Predictions of a model fitted to DFT for materials that may not exist (not first-principles results).

* RhSi(110) (FeSi type)/Pt(001) interface: ML-r2SCAN+rVV10 (remark: this method failed a lab check) work of separation 4.11 J m⁻²
* a-HfO2–BePt interface: ML-r2SCAN (remark: a learned potential made the glass; this method failed a lab check) metal gate effective work function 4.11 eV
* hexagonal Co(0001)/MgTe2(100): ML-r2SCAN+rVV10 (remark: this method failed a lab check) work of separation 1.57 J m⁻²
* orthorhombic GaHf3Mg2Sn6 (Cmcm, #63): ML-r2SCAN intraband plasma frequency 3.54 eV
* NaPb2BiTeSe3 (Pmmm): ML-r2SCAN+rVV10 bulk modulus K 47.5 GPa
* β-Al0.75Ga1.25O3/β-AlGaO3 on β-AlIn0.5Ga0.5O3(010): an ML model of a dielectric-dependent hybrid+SOC (remark: this method failed a lab check) valence band offset ΔEv (positive if lower in β-AlGaO3) 0.04 eV
* I4/mmm Pt2Si(112) on R-3m BaNiF6(11-20): ML-r2SCAN+rVV10 with HSE06 band edges (remark: this method failed a lab check) n-type SBH 0.59 eV
* La2O2S(01-11) contacted by NiGe(001): ML-r2SCAN+rVV10 with HSE06 band edges (remark: this method failed a lab check) n-type SBH 1.42 eV